Estimates for ideal, clean interfaces

[estimated r²SCAN+rVV10] Ac(110) (Fm3̄m)/C(110) (Fd3̄m) interface (remark: this method failed a lab check: work of separation): work of interfacial separation = 2.59 J m-2
[estimated r²SCAN+rVV10] ZrB₂(101̄1) (P6/mmm)/PtSn₂(110) (Fm3̄m) interface: work of interfacial separation = 2.24 J m-2